1. glassy Hf<sub>0.53</sub>Zr<sub>0.28</sub>La<sub>0.19</sub>O<sub>1.905</sub>: ML-r²SCAN+rVV10 (remark: a learned potential made the glass) mass density 7.69 g/cc
2. kappa-Al<sub>2</sub>O<sub>3</sub>, Gd<sub>Al</sub>: ML-r²SCAN with HSE06 band edges (remark: further charges may be stable; 4f levels left out) donor level (0/+1) above E<sub>v</sub> 1.13 eV
3. double perovskite Ba<sub>2</sub>HoO<sub>6</sub>Ta: ML-r2SCAN incompressibility 154 GPa
4. O<sub>6</sub>SSr<sub>3</sub> (P1): ML-DD-r²SCANH with spin-orbit coupling predicted bandgap 6.46 eV